| Formula | Space group | Functional | Formation energy [eV per atom] |
|---|---|---|---|
| Ca₃AuPt | P2₁/m, no. 11 | ML-r²SCAN | -0.79 |
| NaCGa₂ | Cmcm, no. 63 | ML-r²SCAN | 0.02 |